Estimates, from a fitted model

For each compound: ML-estimated longitudinal wave velocity [km s⁻¹]; ML-estimated Debye temperature [K]
Al<sub>0.1</sub>Pt<sub>0.9</sub> is 4.17 250
VIrSe<sub>2</sub> is 3.76 220
AlCS<sub>2</sub> is 6.4 410